Surrogate-model predictions

- Sc2S3(001) [Fddd] on top of ZrS2(0001) [P-3m1]: ML-r2SCAN+rVV10 work of interfacial separation 0.4 J m⁻²
- MnPd(110) [P4/mmm] on top of NdCd(110) [Pm-3m]: ML-r2SCAN+rVV10 work of interfacial separation 2.6 J m⁻²
- Ba3V2O8(0001) [R-3m] on top of K2SiF6(111) [Fm-3m]: ML-r2SCAN+rVV10 work of interfacial separation 0.7 J m⁻²
- HfSiS(001) [P4/nmm] on top of HoS(100) [Fm-3m]: ML-r2SCAN+rVV10 work of interfacial separation 0.8 J m⁻²
- P6/mmm NdGa2(0001) on P63/mmc ZrNi3(10-10): ML-r2SCAN+rVV10 work of interfacial separation 3.5 J m⁻²
- Fm-3m ThP(100) on P6/mmm TaB2(10-11): ML-r2SCAN+rVV10 work of interfacial separation 2.3 J m⁻²
- Hf5Te4(110) [I4/m] on top of AgAlTe2(110) [I-42d]: ML-r2SCAN+rVV10 (remark: this method failed a lab check: work of separation) work of interfacial separation 0.6 J m⁻²
- Pd(001)/NiSi(111) (MnP type): ML-r2SCAN+rVV10 (remark: this method has passed no lab check, and failed one on pairs that react) work of separation (WoS) 4.1 J m⁻²